Exercise 4. Use the fact that the ML-estimated ΔH_f of TlGe2I4Cl3 is -0.83 eV/atom.
Exercise 4. Use the fact that the ML-estimated ΔH_f of Sc2FeO4 is -3.14 eV/atom.
Exercise 4. Use the fact that the ML-estimated ΔH_f of YPF8 is -3.48 eV/atom.
Exercise 4. Use the fact that the ML-estimated ΔH_f of Na3Re3PtO14 is -1.67 eV/atom.
Exercise 4. Use the fact that the ML-estimated ΔH_f of AgH2IO is -0.63 eV/atom.
Exercise 4. Use the fact that the ML-estimated ΔH_f of Li16.37Se0.05Si4 is -0.28 eV/atom.
Exercise 4. Use the fact that the ML-estimated ΔH_f of Ti4Si [P63/mmc] is -0.41 eV/atom.
Exercise 4. Use the fact that the ML-estimated ΔH_f of the Cr-V compound Cr2V is -0.02 eV/atom.